These calculated values have been blurred a little, so none is exact

compound & space group & system & method & remark & migration enthalpy (in all three dimensions) [eV] \\
\hline
SiC & F-43m & +2 state of the Fe interstitial, 3C & approximate r2SCAN & At the highest saddle the closed shell isn't the lowest electronic state; If the spin changes on the way, to 4 unpaired electrons, the barrier in r2SCAN could be as low as 2.76 eV; If the spin changes on the way, to 4 unpaired electrons, the barrier in HSE06 could be as low as 2.55 eV; If the spin changes on the way, to 2 unpaired electrons, the barrier in r2SCAN in the smaller cell could be as low as 2.86 eV & 3.81 \\